Estimates for ideal, clean interfaces

Compound; Method; Remark; Result
film of TlErS2(0001) (R-3m) on Y2Si2O7(110) (C2/m); surrogate r2SCAN+rVV10; -; work of separation (WoS) 0.2 J m⁻²
Cr(110) on TiO2(101) (rutile structure); surrogate r2SCAN+rVV10; this method failed a lab check: a work of adhesion's change between two substrates; interfacial cleavage energy 2.2 J m⁻²
film of In(001) (I4/mmm) on LaH2(110) (Fm-3m); surrogate r2SCAN+rVV10; -; work of separation (WoS) 1.3 J m⁻²
film of Sr3GeO(100) (Pnma) on Ba3W2O9(01-12) (R-3c); surrogate r2SCAN+rVV10; -; work of separation (WoS) 0.8 J m⁻²
film of PtTe2(0001) (P-3m1) on TaSi2(0001) (P6_422); surrogate r2SCAN+rVV10; -; work of separation (WoS) 1.2 J m⁻²
film of HoHg(110) (Pm-3m) on TbTe(100) (Fm-3m); surrogate r2SCAN+rVV10; -; work of separation (WoS) 1.4 J m⁻²
Cmmm BiTi8O7(010) on R-3m LaCuO2(01-12); surrogate r2SCAN+rVV10; this method failed a lab check: work of separation; work of separation (WoS) 1.3 J m⁻²
film of Cu2O(111) (Pn-3m) on Si(110) (Fd-3m); surrogate r2SCAN+rVV10; -; work of separation (WoS) 2.5 J m⁻²
Ga(010) deposited on LaAlO3(10−14); surrogate r2SCAN+rVV10; this method failed a lab check: a work of adhesion's change between two substrates; interfacial cleavage energy 1.1 J m⁻²
film of V2AlC(0001) (P6_3/mmc) on HfO2(100) (P4_2/nmc); surrogate r2SCAN+rVV10; this method failed a lab check: work of separation; work of separation (WoS) 2.4 J m⁻²
Fe(110) deposited on LiTaO3(11−20); surrogate r2SCAN+rVV10; this method failed a lab check: a work of adhesion's change between two substrates; interfacial cleavage energy 1.8 J m⁻²
P-43m Cu3NbS4(100) on Fm-3m YN(100); surrogate r2SCAN+rVV10; -; work of separation (WoS) 1.1 J m⁻²
P63/mmc ScTe(10-10) on P63/mmc Re(10-10); surrogate r2SCAN+rVV10; -; work of separation (WoS) 1.8 J m⁻²
film of TbHg(111) (Pm-3m) on YPt2(111) (Fd-3m); surrogate r2SCAN+rVV10; -; work of separation (WoS) 3.8 J m⁻²
P63/mmc ZrNi3(10-10) on Pm-3m KMgH3(110); surrogate r2SCAN+rVV10; this method failed a lab check: work of separation; work of separation (WoS) 1.9 J m⁻²
film of TiSe2(0001) (P-3m1) on YCu5(0001) (P6/mmm); surrogate r2SCAN+rVV10; -; work of separation (WoS) 1.7 J m⁻²
film of PtSe2(0001) (P-3m1) on ZrN(100) (Fm-3m); surrogate r2SCAN+rVV10; -; work of separation (WoS) 1.5 J m⁻²
P-6m2 LiPd(10-10) on Pnma Ca2Si(100); surrogate r2SCAN+rVV10; this method failed a lab check: work of separation; work of separation (WoS) 1.9 J m⁻²
film of Tl2PtCl6(111) (Fm-3m) on SrGa2Te4(010) (Cccm); surrogate r2SCAN+rVV10; -; work of separation (WoS) 0.5 J m⁻²
film of LaH2(110) (Fm-3m) on W(110) (Pm-3n); surrogate r2SCAN+rVV10; -; work of separation (WoS) 2.2 J m⁻²
film of HfGe2(021) (Cmcm) on RbSmS2(0001) (R-3m); surrogate r2SCAN+rVV10; this method failed a lab check: work of separation; work of separation (WoS) 0.3 J m⁻²
film of CoAl(100) (Pm-3m) on GaAs(100) (F-43m); surrogate r2SCAN+rVV10; this method failed a lab check: work of separation; work of separation (WoS) 3.8 J m⁻²
film of Os(0001) (P6_3/mmc) on Ge2As2Te5(0001) (P-3m1); surrogate r2SCAN+rVV10; this method failed a lab check: work of separation; work of separation (WoS) 1.9 J m⁻²
film of NdS(100) (Fm-3m) on ZrSiSe(001) (P4/nmm); surrogate r2SCAN+rVV10; -; work of separation (WoS) 0.7 J m⁻²